Estimates from a network trained on simulations (not calculations)

Task: estimate the ML-DD-RSH-CAM result for a S-site vacancy (V_S) in gallium(II) sulfide (R3m) (remark: further charges may be stable).
Answer: (0/-) charge transition level above the VBM 1.98 eV

Task: estimate the ML-r2SCAN meta-GGA result for IrV6LaSrO17 (P4mm).
Answer: elastic shear modulus 52 GPa

Q: What does ML-r2SCAN with HSE06 band edges give for Ga on Sn's site in HfSnSi2O7 (C2) (in the growth that favours it most) (remark: further charges may be stable)?
A: The energy of defect formation with the Fermi level at the gap centre is 1.07 eV.

Q: What does ML-r2SCAN+rVV10 give for TlNaCs2F6 (Fm-3m) (remark: without LO-TO splitting)?
A: The highest optical phonon frequency at Γ is 453 cm⁻¹.